Machine-learning estimates, not calculations

K(110) on Sr-ended SrZrO3(010) (orthorhombic perovskite structure)
functional: estimated r2SCAN+rVV10
remark: this method failed a lab check: a work of adhesion's change between two substrates
work of separation: 0.37 J/m²

Pm-3m HfRu(100) on P21/c MoO2(100)
functional: estimated r2SCAN+rVV10
work of separation: 3.48 J/m²

RuO2(101)/Cd(0001) interface
functional: estimated r2SCAN+rVV10
remark: this method has passed no lab check, and failed one on pairs that react
work of separation: 1.14 J/m²

cubic Ca(110)/orthorhombic ScGe2(021)
functional: estimated r2SCAN+rVV10
work of separation: 2.11 J/m²

fcc Al(111)/rhombohedral RbTmO2(10-14)
functional: estimated r2SCAN+rVV10
remark: this method failed a lab check: work of separation
work of separation: 1 J/m²

fcc Cu(111)/hexagonal PdTe(0001)
functional: estimated r2SCAN+rVV10
work of separation: 2.33 J/m²

monoclinic NbSe3(001)/cubic PdCu3(100)
functional: estimated r2SCAN+rVV10
work of separation: 1.7 J/m²

cubic ScPt3(100)/cubic V3Si(110)
functional: estimated r2SCAN+rVV10
work of separation: 4.99 J/m²

B27-TiB(001)/half-Heusler DyNiSb(110)
functional: estimated r2SCAN+rVV10
remark: this method failed a lab check: work of separation
work of separation: 2.87 J/m²

zircon-type TbAsO4(100)/tetragonal CuGaSe2(110)
functional: estimated r2SCAN+rVV10
work of separation: 0.54 J/m²

P4/mmm SrNb4O6(001) on Fm-3m LaBi(100)
functional: estimated r2SCAN+rVV10
work of separation: 0.82 J/m²

tetragonal TaP(101)/rhombohedral InF3(10-14)
functional: estimated r2SCAN+rVV10
remark: this method failed a lab check: work of separation
work of separation: 2.04 J/m²

L12 Ni3Si(111)/rhombohedral GeSb2Te4(0001)
functional: estimated r2SCAN+rVV10
remark: this method failed a lab check: work of separation
work of separation: 1.32 J/m²

rhombohedral Y2C(10-14)/C15 ZrW2(110)
functional: estimated r2SCAN+rVV10
work of separation: 3.13 J/m²

cubic LaPt2(110)/rhombohedral PrAlO3(11-20)
functional: estimated r2SCAN+rVV10
remark: this method failed a lab check: work of separation
work of separation: 2.12 J/m²

cubic ZrIr3(100)/cubic Ge(100)
functional: estimated r2SCAN+rVV10
remark: this method failed a lab check: work of separation
work of separation: 4.64 J/m²

hexagonal Ru7B3(10-10)/tetragonal Y2BiO2(101)
functional: estimated r2SCAN+rVV10
work of separation: 2.17 J/m²

P213 PdGa(111) on P63/mmc WSe2(0001)
functional: estimated r2SCAN+rVV10
remark: this method failed a lab check: work of separation
work of separation: 0.87 J/m²

cubic Nb3Pt(111)/hcp Os(0001)
functional: estimated r2SCAN+rVV10
work of separation: 5.16 J/m²

Ir(111) on HfGeO4(112) (scheelite structure)
functional: estimated r2SCAN+rVV10
remark: this method failed a lab check: a work of adhesion's change between two substrates
work of separation: 1.78 J/m²

hexagonal LaGa2(10-11)/cubic Na2Se(110)
functional: estimated r2SCAN+rVV10
remark: this method failed a lab check: work of separation
work of separation: 0.72 J/m²

rhombohedral KLaTe2(0001)/cubic CaO(100)
functional: estimated r2SCAN+rVV10
work of separation: 0.25 J/m²

Pm-3m LaMg(110) on P6/mmm YSi2(11-20)
functional: estimated r2SCAN+rVV10
work of separation: 1.85 J/m²

A15 Nb3Te(111)/A15 Nb3Au(100)
functional: estimated r2SCAN+rVV10
work of separation: 4.08 J/m²